Machine-learning estimates, not calculations

| Compound | Symmetry | System | Theory | Remark | Result |
|---|---|---|---|---|---|
| AsB | F-43m, #216 | interstitial Sb (Sb_i) diffusion, zinc-blende, -1 charge state | estimated r²SCAN | - | migration barrier 1.53 eV |
| AlN | - | Br-Si pair (Br_N–Si_Al) | ML-predicted HSE | shallow levels aren't counted | E(+1/0) - E_VBM 5.16 eV |
| rutile O2Sn | P42/mnm, #136 | Fe-Cr pair (Fe_Sn–Cr_i) | surrogate HSE | shallow levels aren't counted | E(+3/+2) - E_VBM 1.4 eV |
| Si | - | Sb-Mn pair (Sb_Si–Mn_i) | ML-estimated HSE | - | association energy (neutral defects, isolated defects minus complex) 0.2 eV |